Estimated by a model fitted to DFT

We ran ML-estimated r2SCAN+rVV10 on orthorhombic NiGe(001) grown on TiSi₂(001) [Cmcm] and found that its ideal work of separation (W_sep) is 2.2 J m⁻².
When cubic LiBr(100) grown on cubic MgAl₂O₄(100) is calculated with ML-estimated r2SCAN+rVV10, the ideal work of separation (W_sep) is 1.2 J m⁻².
When α-Al(100) grown on TaN(101̄0) [P6̄m2] is calculated with ML-estimated r2SCAN+rVV10, the ideal work of separation (W_sep) is 2.8 J m⁻².
When tetragonal NbPd₃(112) grown on orthorhombic HfSi₂(001) is calculated with ML-estimated r2SCAN+rVV10, the ideal work of separation (W_sep) is 3.6 J m⁻².
We ran ML-estimated r2SCAN+rVV10 on face-centered cubic Ac(111) grown on A15 W(100) and found that its ideal work of separation (W_sep) is 3.4 J m⁻².
We ran ML-estimated r2SCAN+rVV10 on P63/mmc Zr2InN(0001) on Pm-3m CoAl(110) and found that its ideal work of separation (W_sep) is 4.3 J m⁻².
When C49 HfGe₂(001) grown on tetragonal WSi₂(101) is calculated with ML-estimated r2SCAN+rVV10, the ideal work of separation (W_sep) is 2.5 J m⁻².
We ran ML-estimated r2SCAN+rVV10 on C2/m TiO(001) on P6/mmm YCu5(11-21) and found that its ideal work of separation (W_sep) is 2.3 J m⁻².
We ran ML-estimated r2SCAN+rVV10 on hexagonal Pt₂B(0001) grown on triclinic Mg₂V₂O₇(010) (remark: this method failed a lab check: work of separation) and found that its ideal work of separation (W_sep) is 0.9 J m⁻².
We ran ML-estimated r2SCAN+rVV10 on the scheelite-structured LiYF₄(101)/Al(001) interface (remark: this method failed a lab check: a work of adhesion's change between two substrates) and found that its separation work is 0.4 J m⁻².
We ran ML-estimated r2SCAN+rVV10 on P63/mmc Ta4AlC3(0001) on Pm-3m TaIr3(111) and found that its ideal work of separation (W_sep) is 5.7 J m⁻².
When hexagonal LaGa₂(101̄2) grown on L12-ordered CuAu₃(100) is calculated with ML-estimated r2SCAN+rVV10, the ideal work of separation (W_sep) is 2.8 J m⁻².